Machine-learning estimates, not calculations

1. ZnSe (F-43m), interstitial P diffusion, zinc-blende, charge -1: surrogate r2SCAN kinetic barrier to long-range diffusion 0.83 eV
2. θ-Al2O3, Mn_Al-V_Al pair in the -2 charge state: ML-estimated r2SCAN long-range migration barrier 2.78 eV
3. GaP (F-43m), As_P bound to a nearest-neighbour P vacancy in the +1 charge state, zinc-blende: ML-HSE06 hopping barrier for long-range diffusion 2.83 eV
4. zinc-blende InP, Cu_int in charge state +2: surrogate r2SCAN rate-limiting migration barrier 0.71 eV